Surrogate-model predictions

TaN (10-11) (P-62m) grown on Nb3Ge (110) (Pm-3n) was studied in ML-r²SCAN+rVV10, where its W_sep equals 4.25 J/m2. TmAu (100) (Pm-3m) grown on NaYS2 (10-14) (R-3m) was studied in ML-r²SCAN+rVV10 (remark: this method failed a lab check: work of separation), where its W_sep equals 1.13 J/m2. NbO (100) (Pm-3m) grown on Ac (100) (Fm-3m) was studied in ML-r²SCAN+rVV10, where its W_sep equals 2.35 J/m2. Within ML-r²SCAN+rVV10, P-62m Pd2Ge(10-10) on Im-3m Fe(110) is found to have a W_sep of 3.67 J/m2. Within ML-r²SCAN+rVV10, R-3m B13C2(0001) on P-3m1 Ba5Nb4O15(0001) (remark: this method failed a lab check: work of separation) is found to have a W_sep of 3.17 J/m2. V2C (110) (Pbcn) grown on TaRu (101) (P4/mmm) was studied in ML-r²SCAN+rVV10, where its W_sep equals 4.54 J/m2. Ir (111) deposited on orthorhombic perovskite-structured CaZrO3 (001) was studied in ML-r²SCAN+rVV10 (remark: this method failed a lab check: a work of adhesion's change between two substrates), where its W_sep equals 1.55 J/m2. ZnAl2Se4 (100) (I-4) grown on PdS2 (001) (Pbca) was studied in ML-r²SCAN+rVV10, where its W_sep equals 0.21 J/m2. PrB6 (111) (Pm-3m) grown on CaTi2O4 (010) (Cmcm) was studied in ML-r²SCAN+rVV10, where its W_sep equals 1.78 J/m2. P63/mcm Hf5Ge3(10-10) on I4/mmm Y2BiO2(001) was studied in ML-r²SCAN+rVV10, where its W_sep equals 2.62 J/m2. RuAl (110) deposited on ruthenium diboride-structured RuB2 (110) was studied in ML-r²SCAN+rVV10 (remark: this method has passed no lab check, and failed one on pairs that react), where its W_sep equals 4.26 J/m2. ThIr5 (0001) (P6/mmm) grown on NbSi2 (10-10) (P6_222) was studied in ML-r²SCAN+rVV10, where its W_sep equals 5.51 J/m2. Within ML-r²SCAN+rVV10, MnIr (101) (P4/mmm) grown on Ti5Se4 (110) (I4/m) is found to have a W_sep of 2.02 J/m2. Within ML-r²SCAN+rVV10, NdS (100) (Fm-3m) grown on Fe2B (101) (I4/mcm) is found to have a W_sep of 1.87 J/m2. Cu (110) (Fm-3m) grown on CoPt (100) (P4/mmm) was studied in ML-r²SCAN+rVV10, where its W_sep equals 3.74 J/m2. Within ML-r²SCAN+rVV10, Y2C3 (110) (I-43d) grown on SrRuO3 (100) (Pnma) is found to have a W_sep of 3.26 J/m2. Pnma Cr3C(011) on Fd-3m LuRh2(100) was studied in ML-r²SCAN+rVV10, where its W_sep equals 4.27 J/m2. Within ML-r²SCAN+rVV10, P-3m1 HfTe2(0001) on Cmcm NiB(010) is found to have a W_sep of 0.71 J/m2. Within ML-r²SCAN+rVV10, SnO (001) (P4/nmm) grown on CeO2 (111) (Fm-3m) is found to have a W_sep of 0.33 J/m2. Cmc21 BaZnF4(010) on I-42d AgInSe2(110) was studied in ML-r²SCAN+rVV10, where its W_sep equals 0.53 J/m2. C2/c Pd5B2(201) on Fm-3m Pd(111) was studied in ML-r²SCAN+rVV10, where its W_sep equals 3.4 J/m2. Pa-3 PtAs2(110) on C2/m BaBiO3(10-1) was studied in ML-r²SCAN+rVV10, where its W_sep equals 1.55 J/m2. Pm-3m Ti3AlC(100) on I41md NbP(001) was studied in ML-r²SCAN+rVV10, where its W_sep equals 4.03 J/m2. Within ML-r²SCAN+rVV10, Pt(111) on Ta-ended TaN(10−11) (tungsten carbide structure) (remark: this method has passed no lab check, and failed one on pairs that react) is found to have a W_sep of 5.31 J/m2.